Estimates from a network trained on simulations for real and hypothetical materials

[ML-r²SCAN+rVV10 with HSE06 band edges] YVO4(110)/Ba(110) interface: φ_Bn = 0.18 eV
[ML-r²SCAN+rVV10 with HSE06 band edges] quartz-structured GeO2(0001)/Au(001) interface: φ_Bn = 0.61 eV